All results below come from a machine-learned surrogate that estimates what the named method would give; none is a calculation or measurement. Some random noise has been added.

We consider the Ga–Cu complex (Ga_Cu–Cu_i) in cuprite (red copper oxide), for which the estimated HSE06 binding energy (positive if they attract) (between neutral defects) is 1.1 eV.
The bulk-to-interface transfer energy (dopant energy at the best interface site minus that in the semiconductor) that estimated r2SCAN assigns to an extra N atom between lattice sites at the plane of contact between TiGe$_{2}$ and Si(111) (remark: an idealized interface) is -1.5 eV.
For reference, the estimated HSE06 binding energy E_b for neutral defects (positive means attraction) for a Mg–Ta defect pair (Mg_Ge–Ta_Si) in zinc-blende SiGe (F-43m, cubic, an ordered alloy) is 2.32 eV.
With exchange and correlation described by estimated r2SCAN, the work of adhesion (energy per area to part the interface into relaxed surfaces, leaving the impurity where the energy is lower) for TaSi$_{2}$(10$\bar{1}$1) coated with Tl(0001), with 4.1e14 atoms/cm² of Mn at the boundary (remark: not checked against measurements) is 1.44 J/m^2.
Modelling the Co (hcp)/SiGe(110) interface with Se substituting for Si (remark: an idealized interface) with estimated r2SCAN, one finds that the segregation energy per atom (most stable interface position minus a position inside the semiconductor) is about -2.0 eV.
The E_bind (isolated defects minus complex) for neutral defects obtained with estimated HSE06 for P on Ga's site next to Si on N's site in wurtzite GaN (P63mc) is about 3.27 eV.
